Estimates, from a fitted model

# ML-estimated band gap E_g [eV]; ML-estimated temperature of fusion [K]; ML-estimated compression modulus [GPa]; ML-estimated linear thermal expansion coefficient [ppm/K]; ML-estimated Debye temperature [K]
Sr0.9Ba0.1Ca2Sb2: 1.64, 1608, 32, 15.9, 221
Br6Sn4Se: 2.47, 595, 21, 27.8, 140
BaCaZnWO6: 3.60, 1874, 140, 11.3, 381
La4MgFePO7: 1.33, 2027, 110, 11.1, 379
Ti0.99P0.01O2: 3.20, 2061, 210, 7.1, 755
Cu2P3I: 1.69, 967, 57, 10.9, 277
Ta1.6V0.4NiO6: 2.87, 1840, 200, 6.9, 483
SbOsS0.8Se0.2: 0.91, 1640, 150, 7.6, 362
FeGe0.1Si0.9O6H6: 3.46, 715, 67, 15.6, 536
Na0.99K0.01YSe2: 3.22, 1695, 41, 17.5, 266
Lu2ZnTiO6: 3.55, 1945, 170, 9.6, 422
BaTl2GeS4: 2.55, 1090, 28, 17.0, 168
Na4Be(SiSe3)2: 3.06, 982, 29, 23.3, 225
LiSmSe2 (R-3m): 2.47, 1639, 42, 18.3, 244
K6Ta2.91Nb1.09S25: 1.98, 888, 19, 26.1, 204
RbGeF3: 5.16, 550, 15, 32.7, 188